Values estimated by a neural network for possibly hypothetical materials (not simulated directly)

ML-DFT (r2SCAN) run on Pt16Pd3CuFe2 in C2/m, #12 finished: ε″ (interband, 1.5 eV) = 42.0
ML-r2SCAN shifted to the HSE06 gap run on RbCu2PaS4 in C2/m finished: index of refraction n for 589 nm light = 3.04